## CsKNa₂Se₂ [P4mm, #99], point defect V_K, growth conditions most conducive to defect formation
ML-r2SCAN+rVV10 with HSE06 band edges results
remark: further charges may be stable
formation energy with the Fermi level at midgap: 0.23 eV